Approximate values from a learned model for real and hypothetical materials.

[ML-r2SCAN meta-GGA] melt-quenched amorphous silicon hafnium strontium oxynitride (Hf/(Si+Hf+Sr) = 0.24, Sr/(Si+Hf+Sr) = 0.23, N/(N+O) = 0.86) (remark: a learned potential made the glass): static dielectric constant ε_0 = 13
[ML-r2SCAN meta-GGA] crystalline Mo3Ta in contact with a-ZrO2, with 7 interfacial O atoms per nm² (remark: a learned potential made the glass): unrelaxed work of adhesion = 2.8 J/m2
[ML-r2SCAN+U] Sn2Mn5LiSbO13 (space group P-1, No. 2), at a temperature of 300 K: κ_L (isotopically pure) = 4 W m⁻¹ K⁻¹
[ML-r2SCAN meta-GGA] Mn3CoSi2 (space group P-6m2): formation enthalpy = -0.3 eV per atom
[ML-r2SCAN meta-GGA] Rh2CuCo5ZnSc6 (space group P4mm, No. 99): formation enthalpy = -0.4 eV per atom
[ML-r2SCAN+rVV10] Ce2BaRb3S6(31-2) slab (space group C2/m, No. 12): E_surf = 0.5 J/m2
[ML-r2SCAN meta-GGA] GaIn4Mg(110) slab (space group C2/m, No. 12): work function = 3.9 eV
[ML-r2SCAN meta-GGA] SnIn2MgP4(10-1) slab (space group P-1, No. 2): IP = 5.4 eV
[ML-r2SCAN meta-GGA] melt-quenched amorphous silicon yttrium scandium oxynitride (Y/(Si+Y+Sc) = 0.3, Sc/(Si+Y+Sc) = 0.06, N/(N+O) = 0.26) (remark: a learned potential made the glass): formation energy = -2.7 eV per atom
[ML-r2SCAN+rVV10] KBaPrTeS2 (space group Cmcm): compression modulus = 34 GPa
[ML-r2SCAN+rVV10 with HSE06 band edges] TiN(001)/MoO3(100) interface: Schottky barrier to the conduction band = 0.4 eV
[ML-r2SCAN meta-GGA] Os on InAlAs2(001): areal energy density of the interface = 1.8 J/m2
[ML-r2SCAN with HSE06's shift] melt-quenched amorphous Ge0.06Si0.02Sb0.24Te0.68 (remark: a learned potential made the glass; this method failed a lab check): estimated Tauc bandgap E_g = 0.6 eV
[ML-r2SCAN+D3] melt-quenched amorphous As0.31Sb0.18Se0.51 (remark: a learned potential made the glass): estimated band gap excluding tail states = 1.5 eV
[ML-r2SCAN meta-GGA] Ga4Os5(110) slab (space group C2/m, No. 12): E_surf = 1.6 J/m2
[ML-r2SCAN+rVV10 with HSE06 band edges] TiS2 (space group R-3m, No. 166), substitutional Ta impurity at the Ti site (remark: further charges may be stable): (1+/0) CTL above the VBM = 0.6 eV
[ML-r2SCAN meta-GGA] MgYSmLaO5Cl (space group P21/c, No. 14): effective hole mass = 2.2 m_0
[an ML model of a dielectric-dependent hybrid with spin–orbit coupling] β-AlGaO3/β-Al0.75In0.25GaO3 on β-In0.25Ga1.75O3(−201) (remark: this method failed a lab check): conduction-band offset (β-Al0.75In0.25GaO3 minus β-AlGaO3) = -0.2 eV
[ML-r2SCAN+U] TaFeLuSrO6 (space group P21, No. 4): shear modulus μ = 66 GPa
[ML-r2SCAN+rVV10] Cd(0001)/single-layer HfS2: rigid work of separation = 0.5 J/m2
[ML-r2SCAN meta-GGA] BaGa in contact with a-ZrO2 (remark: a learned potential made the glass): unrelaxed work of adhesion = 2.4 J/m2
[ML-r2SCAN+rVV10] melt-quenched amorphous Bi0.86Pb0.14O1.43 (remark: a learned potential made the glass): mass density ρ_m = 8.3 g cm⁻³
[ML-r2SCAN+rVV10] Pm-3m LaAlO3(100)/P63mc AlN(10-10) junction, lattice match 2 (remark: this method failed a lab check): ideal work of separation (W_sep) = 2.5 J/m2
[ML-r2SCAN+rVV10 with HSE06 band edges] C20H22N4O6S2 (space group P-1, No. 2), H vacancy, in the growth regime where the defect forms most readily (remark: further charges may be stable): formation energy with the Fermi level at midgap = 1.4 eV